Machine-learning estimates (not calculations):

[ML-r²SCAN] CdMgAs2O7 (No. 2): single-crystal elastic constant C11 = 178 GPa
[ML-r²SCAN] MgFe5Ti4 (No. 123): single-crystal elastic constant C11 = 206 GPa
[ML-r²SCAN] GePd3Bi (No. 12): single-crystal elastic constant C11 = 148 GPa
[ML-r²SCAN] ScSb3 (Pm-3m): single-crystal elastic constant C11 = 89 GPa
[ML-r²SCAN] YSc2Pd9 (P4/mmm): single-crystal elastic constant C11 = 200 GPa
[ML-r²SCAN] CrAlLa2S6 (No. 14): single-crystal elastic constant C11 = 137 GPa
[ML-r²SCAN] Sn4CuNiBa2 (No. 15): single-crystal elastic constant C11 = 92 GPa
[ML-r²SCAN] Y15RuO32 (No. 8): single-crystal elastic constant C11 = 242 GPa
[ML-r²SCAN+rVV10] Sr4SiS6 (No. 9): single-crystal elastic constant C11 = 77 GPa
[ML-r²SCAN] OZrRh (No. 129): single-crystal elastic constant C11 = 335 GPa
[ML-r²SCAN] Y2Si3Bi2Sb2O2 (No. 194): single-crystal elastic constant C11 = 138 GPa
[ML-r²SCAN+rVV10] PbCuCrO6H2 (No. 11): single-crystal elastic constant C11 = 110 GPa